Learned estimates of DFT results for real and hypothetical materials

At the ML-r²SCAN level, Hf4Ga2Pt3Rh3 (space group P-3m1) shows a cohesive energy per atom with spin-orbit coupling (SOC) of 6.06 eV atom⁻¹.
According to ML-r²SCAN, Sc2SnAs (space group Cmcm, no. 63) has a maximum plasma frequency of 3.65 eV.
At the ML-r²SCAN level, Y2Pd3ZnAl4 (space group P-4m2, no. 115) shows an average elastic wave velocity vm of 2.16 km s⁻¹.
At the ML-r²SCAN level, SrGa5O8 (space group F-43m, no. 216) shows a lattice vibrational free energy at 200 K of 50.2 meV per atom.
At the ML-r²SCAN level, Y3Sc3Zn16Au2 (space group P3, no. 143) shows an Im(ε) at 633 nm of 17.5.
According to ML-r²SCAN shifted to the HSE06 gap, LiTaTeO6 (space group P42nm) has a photon energy at which the direct absorption coefficient reaches 10 μm⁻¹ of 5.29 eV.
According to ML-r²SCAN, NaBaAsTe3 (space group P-3) has an electron effective mass along c of 0.89 m_0.
According to ML-r²SCAN, V2Cu3C4 (space group P63/mmc, no. 194) (remark: probably metallic, and in good metals electrons carry most of the heat) has an amorphous limit of the lattice thermal conductivity of 1.91 W/(m K).